Estimates, from a fitted model

For each compound: ML-estimated bulk modulus [GPa]; ML-estimated mean atomic volume [Å³]; ML-estimated room-temperature thermal conductivity [W/m·K]; ML-estimated tensile modulus [GPa]
PdSiP₆: 94, 17.7, 6.2, 130
Lu4Al2Sn4GeO19: 183, 11.6, 2.21, 210
CdCo₂Se₄: 86, 19.8, 2.29, 80
SrPdF6: 42.6, 13.3, 1.39, 53
Hf2NS: 211, 14.3, 29.6, 280
BaLi₂O₂: 71, 13.9, 2.80, 100
Zn₁.₉₂Ca₀.₀₁Ti₁.₀₃O₄: 163, 10.8, 2.46, 170
CuIr: 234, 13.1, 49.8, 260
Zn₀.₇Ca₀.₃O: 108, 13.1, 5.8, 90
VF: 85, 12.0, 8.7, 90
Se(FeSb₃)₄: 88, 22, 1.84, 130
GaSiTe₃: 32.9, 30, 1.06, 40
SrCuAsF: 71, 17.9, 2.24, 80
Co₂O₃: 236, 9.0, 17.2, 290
FeGe₁.₈Pd₀.₂: 136, 14.6, 6.1, 170
Ti₀.₂Zr₀.₈: 89, 22, 16.2, 90
Al0.84Zr0.16F3.3: 68, 11.8, 6.0, 140
Ir0.2Ru0.8: 321, 13.6, 86, 490
Rb₂TeF₆: 19.2, 18.1, 0.81, 25
Y1.98Pr0.02O3: 147, 15.0, 9.6, 180
ZrInSe: 90, 22, 9.5, 120
Rh₀.₉₅Co₀.₀₅: 267, 13.7, 117, 360
Zn₀.₂₀₂Ca₀.₈₀₈Ir₁.₀₁Fe₀.₀₁Si₀.₉₈O₅: 131, 11.7, 3.28, 140
HoLiS2: 52, 20, 2.87, 80